crystal  symmetry  theory  result
TaZr6N  P-1  ML-r2SCAN  imaginary part of the dielectric constant due to interband transitions at 0.5 eV 70
Eu4Sn2O  I4/mmm  ML-r²SCAN+rVV10  imaginary part of the dielectric constant due to interband transitions at 5 eV 6.2
Zr₃Ta₃CoPt₂  Imma, #74  ML-r2SCAN  44 component of the elastic stiffness tensor in Voigt notation 73 GPa
B₅H₅Br₂N₃  P2₁/m, #11  ML-r2SCAN  non-SOC r2SCAN band gap 4.0 eV